Task: estimate the ML-r2SCAN+rVV10 result for amorphous Hf60Nb40 oxide (remark: a learned potential made the glass).
Answer: Young modulus 115 GPa